Machine-learning estimates, not calculations

- orthorhombic RbO (011)/rhombohedral Al6Ge5 (10-11) interface: ML-estimated r²SCAN+rVV10 work of separation 0.67 J m⁻²
- tetragonal CoF2 (100)/orthorhombic SrTa2O6 (100) interface: ML-estimated r²SCAN+rVV10 work of separation 1.2 J m⁻²
- cubic Na (110)/TiO2 (110) (P42/mnm) interface: ML-estimated r²SCAN+rVV10 (remark: this method failed a lab check: work of separation) work of separation 1.47 J m⁻²
- tetragonal ZrH2 (101)/trigonal Zr5Te6 (10-10) interface: ML-estimated r²SCAN+rVV10 work of separation 1.24 J m⁻²
- orthorhombic CrB (010)/cubic ScPt3 (111) interface: ML-estimated r²SCAN+rVV10 work of separation 4.26 J m⁻²
- R-3c Ni3C(10-14) on Cmce P(010): ML-estimated r²SCAN+rVV10 (remark: this method failed a lab check: work of separation) work of separation 3.14 J m⁻²
- tetragonal Mo5Ge3 (100)/cubic BAs (110) interface: ML-estimated r²SCAN+rVV10 (remark: this method failed a lab check: work of separation) work of separation 1.65 J m⁻²
- P63/mmc PdTe(10-10) on Cmcm ZrGe2(021): ML-estimated r²SCAN+rVV10 work of separation 1.2 J m⁻²